Machine-learning estimates, not calculations

Compound, Symmetry, System, Theory, Result
hafnium orthosilicate, "I4_1/amd, #141", Si antisite on the Hf site complexed with a Sn-on-Hf substitution (Si_Hf–Sn_Hf), estimated HSE06 hybrid DFT, binding energy (positive if they attract) (Fermi level at mid-gap) 0.12 eV
indium(III) phosphide, -, Ca-on-In substitution complexed with a P antisite on the In site (Ca_In–P_In), ML-predicted HSE06 hybrid DFT, binding energy (positive if they attract) (Fermi level at the conduction band's bottom) 0.27 eV
baddeleyite-type hafnium dioxide, -, W-on-Hf substitution complexed with a W-on-Hf substitution (W_Hf–W_Hf), ML-estimated HSE06 hybrid DFT, binding energy (positive if they attract) (W_Hf(-1) + W_Hf(-1) + e⁻ → W_Hf–W_Hf(-3)) 0.33 eV
IGZO, "P2/m, #10", "P-on-O substitution complexed with a Zn antisite on the Ga site (P_O–Zn_Ga), ordered alloy structure", ML-HSE06 hybrid DFT, binding energy (positive if they attract) (P_O(+5) + Zn_Ga(-1) → P_O–Zn_Ga(+4)) 3.17 eV
gallium antimonide, -, Ag-on-Ga substitution complexed with a Mg-on-Ga substitution (Ag_Ga–Mg_Ga), ML-HSE06 hybrid DFT, binding energy (positive if they attract) (Ag_Ga(0) + Mg_Ga(-1) → Ag_Ga–Mg_Ga(-1)) 0.06 eV
zinc-blende Si0.5Ge0.5, -, "H in an interstitial position complexed with vanadium in an interstitial position, ordered alloy structure", ML-predicted HSE06 hybrid DFT, binding energy (positive if they attract) (H_i(-1) + vanadium_i(+2) → H_i–vanadium_i(+1)) 1.49 eV
α-aluminium oxide, -, As-on-O substitution complexed with a Ca-on-Al substitution (As_O–Ca_Al), estimated HSE06 hybrid DFT, binding energy (positive if they attract) (between neutral defects) 2.68 eV
hexagonal boron nitride, -, Mg-on-B substitution complexed with a Mo-on-B substitution (Mg_B–Mo_B), ML-HSE06 hybrid DFT, binding energy (positive if they attract) (Mg_B(0) + Mo_B(+2) → Mg_B–Mo_B(+2)) 2.18 eV
CuAu-type In0.5Ga0.5As, -, "P-on-As substitution complexed with Li in an interstitial position (P_As–Li_i), ordered alloy structure", ML-predicted HSE06 hybrid DFT, binding energy (positive if they attract) (Fermi level at the valence band's top) -0.05 eV
zircon (ZrSiO4), -, N-on-O substitution complexed with a Na-on-Si substitution (N_O–Na_Si), ML-estimated HSE06 hybrid DFT, binding energy (positive if they attract) (N_O(+1) + Na_Si(0) → N_O–Na_Si(+1)) 4.26 eV
hexagonal lanthanum(III) oxide, "P-3m1, #164", Sn-on-La substitution complexed with Mn in an interstitial position (Sn_La–Mn_i), surrogate HSE06 hybrid DFT, binding energy (positive if they attract) (Sn_La(-1) + Mn_i(-1) → Sn_La–Mn_i(-2)) 0.83 eV
monoclinic zirconium oxide, -, Si-on-Zr substitution complexed with Co in an interstitial position (Si_Zr–Co_i), estimated HSE06 hybrid DFT, binding energy (positive if they attract) (Si_Zr(-2) + Co_i(0) → Si_Zr–Co_i(-2)) 1.12 eV
wurtzite AlN, P63mc, Mn on Al's site next to Sr on Al's site, ML-predicted HSE06 hybrid DFT, binding energy (positive if they attract) (between neutral defects) 1.09 eV
4H-silicon carbide, "P6_3mc, #186", Mg-on-Si substitution complexed with a Si antisite on the C site (Mg_Si–Si_C), surrogate HSE06 hybrid DFT, binding energy (positive if they attract) (Mg_Si(+1) + Si_C(+1) → Mg_Si–Si_C(+2)) 2.65 eV
cubic boron arsenide, -, Si-on-B substitution complexed with N in an interstitial position (Si_B–N_i), surrogate HSE06 hybrid DFT, binding energy (positive if they attract) (Fermi level at mid-gap) 0.8 eV
rutile stannic oxide, "P4_2/mnm, #136", Ca-on-Sn substitution complexed with a Nb-on-Sn substitution (Ca_Sn–Nb_Sn), surrogate HSE06 hybrid DFT, binding energy (positive if they attract) (Fermi level at the conduction band's bottom) 1.37 eV
zinc(II) selenide, -, Ga-on-Zn substitution complexed with a N-on-Se substitution (Ga_Zn–N_Se), surrogate HSE06 hybrid DFT, binding energy (positive if they attract) (Fermi level at the valence band's top) 0.79 eV
sinoite (disilicon dinitride oxide), -, Mo-on-Si substitution complexed with a P-on-Si substitution (Mo_Si–P_Si), ML-predicted HSE06 hybrid DFT, binding energy (positive if they attract) (between neutral defects) 1.91 eV
cubic calcium fluoride, -, Cl-on-F substitution complexed with an In-on-Ca substitution (Cl_F–In_Ca), ML-predicted HSE06 hybrid DFT, binding energy (positive if they attract) (Cl_F(0) + In_Ca(-1) → Cl_F–In_Ca(-1)) 0.7 eV
beta-gallia, "C2/m, #12", Ti-on-Ga substitution complexed with a W-on-Ga substitution (Ti_Ga–W_Ga), ML-predicted HSE06 hybrid DFT, binding energy (positive if they attract) (Fermi level at mid-gap) -0.64 eV
gallium(III) phosphide, -, F-on-P substitution complexed with an In-on-Ga substitution (F_P–In_Ga), estimated HSE06 hybrid DFT, binding energy (positive if they attract) (between neutral defects) 0.69 eV
cubic indium sesquioxide, -, Na-on-In substitution complexed with a Ti-on-In substitution (Na_In–Ti_In), ML-predicted HSE06 hybrid DFT, binding energy (positive if they attract) (Na_In(-2) + Ti_In(+1) → Na_In–Ti_In(-1)) 1.05 eV
magnesia, -, S-on-O substitution complexed with H in an interstitial position (S_O–H_i), ML-estimated HSE06 hybrid DFT, binding energy (positive if they attract) (S_O(+2) + H_i(+1) → S_O–H_i(+3)) -0.33 eV
wurtzite GaN, P63mc, S on N's site next to Y on Ga's site, ML-estimated HSE06 hybrid DFT, binding energy (positive if they attract) (S_N(+1) + Y_Ga(0) → S_N–Y_Ga(+1)) -0.15 eV